Estimates, from a fitted model

Columns: ML-estimated highest phonon frequency [cm-1]; ML-estimated Debye temperature [K]
P₁.₅Sb₀.₅O₃ is 1200 271
NbAg(PS3)2 is 620 229
K4Pd2PtI12 is 210 111
Ta₀.₉₂Ti₇.₀₈O₀.₀₂ is 280 302
La₂Mn₀.₆Ge₀.₄NiO₆Pb₀.₁ is 700 413
AsP₃O₉ is 1300 387
Cs₂KScCl₆ (Fm3̄m) is 320 196
HgC₂O₂N₂ is 2200 173
HfScLaB₂Ge₂ is 580 390
SbF₅ is 750 234
Sm₃Ga₃Co₂O₁₂ is 740 497
MgCu4P2 is 350 317
Eu₂B₆AgGe₃ is 830 397
ScBe₂CuSiMo is 570 529
Ce₂Ir₂O₇ is 640 383
LiAl(NH2)4 is 3400 503